formula & theory & unrelaxed work of separation W$_{sep}$ [J m-2] \\
\hline
Pt$_{3}$Sn (111) contact to monolayer h-BN & ML-r²SCAN+rVV10 & 0.4 \\